Q: What does ML-r2SCAN meta-GGA give for the rhombohedral Ta2Ni3 (11-23) surface in R-3c?
A: The work function Φ is 4.36 eV.

Q: What does ML-r²SCAN+rVV10 give for the Nb2PtSe7 bilayer (remark: this method failed a lab check)?
A: The work of separation is 0.342 J/m^2.

Task: estimate the ML-r²SCAN with HSE06's shift result for amorphous Hf36Ta33Al31 oxynitride with 57% N (remark: a learned potential made the glass; this method failed a lab check).
Answer: predicted Tauc optical gap 3.25 eV

Task: estimate the ML-r²SCAN+rVV10 result for the (113) surface of RbNaSe in P4/nmm.
Answer: VBM depth below vacuum 3.46 eV